ML-r2SCANh predicts that CuAlSeS in I212121 has an ε_inf of 5.9.
ML-r²SCAN predicts that the titanium mercury boride Ti3Hg2B4 in P-3m1 has an E_f of -0.7 eV/atom.